Estimated by a model fitted to DFT

Calculations on the Sn_Ga-Mo_Ga associate in beta-Ga2O3 (C2/m, monoclinic) with estimated hybrid DFT (HSE06) yield a binding energy (positive if they attract) (Mo_Ga(0) + Sn_Ga(+1) → Mo_Ga–Sn_Ga(+1)) of -0.03 eV.
With ML-predicted hybrid DFT (HSE06), we obtain for the Y_Zr-S_O associate in ordered Hf0.5Zr0.5O2 (Pc, monoclinic) (modeled as an ordered alloy) a binding energy (positive if they attract) (S_O(-2) + Y_Zr(-1) → S_O–Y_Zr(-3)) of 0.06 eV.
Calculations on the Zr_Al-Zn_Al associate in AlN with estimated hybrid DFT (HSE06) yield a binding energy (positive if they attract) (Zn_Al(0) + Zr_Al(+1) → Zn_Al–Zr_Al(+1)) of 0.16 eV.
With ML-hybrid DFT (HSE06), we obtain for the Ta_Al-Mo_Al associate in alpha-Al2O3 (remark: shallow levels aren't counted) a transition level above valence band (-1/-2) of 7.31 eV.
Calculations on the In_Hf-C_O associate in ferroelectric orthorhombic HfO2 with ML-estimated hybrid DFT (HSE06) yield a binding energy (positive if they attract) (C_O(-2) + In_Hf(-1) → C_O–In_Hf(-3)) of -0.15 eV.
Calculations on the K_Cd-Cl_Te associate in CdTe with estimated hybrid DFT (HSE06) yield a binding energy (positive if they attract) (Fermi level at mid-gap) of 0.94 eV.
With ML-predicted hybrid DFT (HSE06), we obtain for the Vac_Si-Zn_Si associate in zinc blende Si0.5Ge0.5 (modeled as an ordered alloy) (remark: shallow levels aren't counted) a transition level above valence band (-1/-2) of 0.66 eV.
With ML-predicted DFT (r2SCAN), we obtain for Si-vacancy-assisted migration of Si-site C in Si (q = -2) a migration barrier of 2.57 eV.
With ML-predicted hybrid DFT (HSE06), we obtain for In on Ga's site next to W on Ga's site in zinc-blende GaAs (F-43m) a binding energy (positive if they attract) (In_Ga(0) + W_Ga(+3) → In_Ga–W_Ga(+3)) of -0.07 eV.
With surrogate hybrid DFT (HSE06), we obtain for a vacancy of Ge next to interstitial vanadium (V, which isn't a vacancy) in α-quartz GeO2 (P3121) a binding energy (positive if they attract) (v_Ge(-1) + vanadium_i(+1) → v_Ge–vanadium_i(0)) of 5.57 eV.
With estimated hybrid DFT (HSE06), we obtain for the Pd_Si-Cl_C associate in 3C-SiC (F-43m, cubic) a binding energy (positive if they attract) (Fermi level at mid-gap) of 2.9 eV.
With ML-estimated DFT (r2SCAN), we obtain for Ba hopping between interstitial positions in rutile TiO2 (P42/mnm, tetragonal) (q = +2) a migration barrier of 1.67 eV.
With ML-estimated hybrid DFT (HSE06), we obtain for the Mn_Zr-Be_Zr associate in baddeleyite (ZrO2) a binding energy (positive if they attract) (Be_Zr(-2) + Mn_Zr(0) → Be_Zr–Mn_Zr(-2)) of 0.32 eV.
With surrogate DFT (r2SCAN), we obtain for I migration by the vacancy mechanism in SnO2 (P42/mnm) (rutile, on O's site, paired with a vacancy of O, charge +1) a migration barrier of 3.11 eV.
Calculations on the Cr_i-Nb_W associate in 2H-WSe2 (P63/mmc, hexagonal) with estimated hybrid DFT (HSE06) yield a binding energy (positive if they attract) (Fermi level at the conduction band's bottom) of 0.38 eV.
Calculations on the W_Al-B_Al associate in AlAs with ML-hybrid DFT (HSE06) (remark: shallow levels aren't counted) yield a transition level above valence band (0/-1) of 1.91 eV.
With surrogate hybrid DFT (HSE06), we obtain for Ni hopping between interstitial positions in garnet Y3Al5O12 (Ia-3d, cubic) (q = +3) a migration barrier of 0.9 eV.
Calculations on the Cr_i-Ni_Ga associate in GaP with ML-hybrid DFT (HSE06) yield a binding energy (positive if they attract) (Ni_Ga(-1) + Cr_i(0) → Ni_Ga–Cr_i(-1)) of 0.38 eV.
With ML-hybrid DFT (HSE06), we obtain for C on N's site next to Ca on Ga's site in wurtzite GaN (P63mc) a binding energy (positive if they attract) (Fermi level at the valence band's top) of 3.26 eV.
With estimated DFT (r2SCAN), we obtain for Sc hopping between interstitial positions in ordered zinc blende In0.5Ga0.5As (P-4m2, tetragonal) (q = +3) a migration barrier of 1.22 eV.
With ML-predicted hybrid DFT (HSE06), we obtain for the Zn_Si-Ga_Si associate in β-Si3N4 (P63/m, hexagonal) a binding energy (positive if they attract) (Fermi level at the valence band's top) of 0.39 eV.
Calculations on the Cr_i-S_Ge associate in Ge with surrogate hybrid DFT (HSE06) yield a binding energy (positive if they attract) (between neutral defects) of 1.39 eV.
With ML-estimated hybrid DFT (HSE06), we obtain for the Hf_In-Ca_In associate in bixbyite In2O3 (Ia-3, cubic) a binding energy (positive if they attract) (Ca_In(0) + Hf_In(+1) → Ca_In–Hf_In(+1)) of 0.25 eV.